Pt4AgB (P6/mmm, hexagonal) | ML-r²SCAN | heat of formation -0.15 eV/atom
Pm-3m RuAl(100) on P-3m1 MgCl2(0001) | ML-r²SCAN+rVV10 (remark: this method failed a lab check) | work of separation 0.47 J/m²
W (Pm-3n), dilute Cu solute | ML-r²SCAN | dissolution energy from the elemental solute 1.23 eV
non-crystalline Ti85B15 (at.%) | ML-r²SCAN (remark: a learned potential made the glass; the modulus is about 15% above a fully relaxed glass's) | elastic modulus 110 GPa
H4MgO3 (P2_1/c, monoclinic), (21-1) slab | ML-r²SCAN+rVV10 | ionisation energy 6.15 eV
junction between SiGe (34.375% Ge) and arsenic on Si0.25Ge0.75(001) | ML-HSE06 + SOC (remark: this method failed a lab check) | E_c(second layer) - E_c(first layer) 0.30 eV
Ba3K2Se4 (P-3m1), (01-12) surface | ML-r²SCAN+rVV10 | γ_surf 0.43 J/m²
amorphous Si88Mo12 oxide | an ML model of a learned potential | mass per unit volume 2.40 g/cm³
Rb2ZrPbSb2 (Ibam, orthorhombic) | ML-r²SCAN+rVV10 | heat of formation -0.55 eV/atom
junction between CdSSe (81.25% Se) and Hg0.125Mg0.875S0.25Se0.4375Te0.3125 on ZnTe(001) | ML-HSE06 + SOC (remark: this method failed a lab check) | E_v(first layer) - E_v(second layer) -0.01 eV
Fm-3m barium magnesium tungstate (111)/P4/mmm potassium tetrachloroplatinate (201) | ML-r²SCAN+rVV10 (remark: this method failed a lab check) | work of separation 0.60 J/m²
nickel monoaluminide on a zinc sulfide (110) substrate | ML-r²SCAN | interface energy 1.23 J/m²